Machine-learning estimates, not calculations

| Formula | Theory | Remark | Work of separation [J/m2] |
|---|---|---|---|
| tetragonal Mn2Au(001) on orthorhombic BaCl2(001) | estimated r²SCAN+rVV10 | this method failed a lab check: work of separation | 0.52 |
| hexagonal TaSi2(0001) on hexagonal Be(0001) | estimated r²SCAN+rVV10 | - | 3.07 |
| pyrochlore La2Sn2O7(100) on tetragonal Sr4As2O(001) | estimated r²SCAN+rVV10 | - | 2.36 |
| monoclinic NbTe2(20-1) on rhombohedral Sb2Te2Se(0001) | estimated r²SCAN+rVV10 | this method failed a lab check: work of separation | 0.28 |
| Pa-3 CuS2(110) on Pnma LaInO3(100) | estimated r²SCAN+rVV10 | this method failed a lab check: work of separation | 1.22 |
| hexagonal BN(0001) on γ-AgI(111)A | estimated r²SCAN+rVV10 | - | 0.26 |
| enargite-type Cu3PSe4(010) on rocksaline MgMoN2(0001) | estimated r²SCAN+rVV10 | - | 1.79 |
| rhombohedral Ni3Se2(10-11) on orthorhombic In4Se3(010) | estimated r²SCAN+rVV10 | this method failed a lab check: work of separation | 0.54 |
| Pt(111)/Si-terminated X1 oxyorthosilicate-structured La2SiO5(010) | estimated r²SCAN+rVV10 | this method failed a lab check: a work of adhesion's change between two substrates | 0.99 |
| Pnma Pd3B(001) on P-421c Pd4Se(110) | estimated r²SCAN+rVV10 | - | 3.28 |
| P4/nmm ZrSiSe(001) on P63mc Ru7B3(10-10) | estimated r²SCAN+rVV10 | - | 1.66 |
| hexagonal Co(10-10) on monoclinic HfTe3(001) | estimated r²SCAN+rVV10 | - | 1.35 |
| I4/mmm Mn2Au(001) on P63mc ZnO(11-20) | estimated r²SCAN+rVV10 | this method failed a lab check: work of separation | 2.19 |
| monoclinic BiVO4(010) on monoclinic TiS3(001) | estimated r²SCAN+rVV10 | - | 0.28 |
| Ca(111)/FeB-structured HfSi(210) | estimated r²SCAN+rVV10 | this method has passed no lab check, and failed one on pairs that react | 1.86 |
| I-42d CuGaSe2(110) on P21/m ZrSe3(001) | estimated r²SCAN+rVV10 | - | 0.32 |
| orthorhombic YGe(010) on tetragonal CdSnP2(110) | estimated r²SCAN+rVV10 | this method failed a lab check: work of separation | 1.72 |
| L12 NbIr3(111) on hexagonal YB2(10-11) | estimated r²SCAN+rVV10 | - | 3.94 |
| tetragonal AgAuF4(100) on cubic RbF(100) | estimated r²SCAN+rVV10 | - | 0.5 |
| Cmcm TiSi2(001) on Cmc21 Al4CO4(110) | estimated r²SCAN+rVV10 | this method failed a lab check: work of separation | 0.78 |
| trigonal CaMg2As2(0001) on monoclinic NdCuS2(001) | estimated r²SCAN+rVV10 | - | 0.63 |
| hexagonal Ta2GaC(0001) on tetragonal Hf3Ge2(111) | estimated r²SCAN+rVV10 | - | 4.13 |
| fcc Al(111) on rhombohedral CaPdF6(11-20) | estimated r²SCAN+rVV10 | this method failed a lab check: work of separation | 3.02 |
| Bi(0001)/FeB-structured TiSi(001) | estimated r²SCAN+rVV10 | this method has passed no lab check, and failed one on pairs that react | 0.95 |